# Properties predicted by machine learning for real and hypothetical materials (not calculations)

Formula; Space group; Functional; ion-clamped dielectric constant
Bi3LaSe6; R3m, #160; ML-r2SCAN and r2SCAN+rVV10; 12.6
Rb2KPO4; Cmc21, #36; ML-r2SCAN meta-GGA; 2.39
InOCl; P4/nmm; ML-r2SCAN and r2SCAN+rVV10; 3.81
Zn2Pd3O8; C2/m, #12; ML-r2SCAN meta-GGA; 7.85